Surrogate-model predictions

## zinc-blende GaP, migration of the Zr interstitial, q=+1
ML-r²SCAN results
migration barrier: 1.99 eV

## Si in Fd-3m, In migration by the vacancy mechanism, diamond-cubic, on Si's site, paired with a vacancy of Si, charge +1
ML-r²SCAN results
migration barrier: 2.32 eV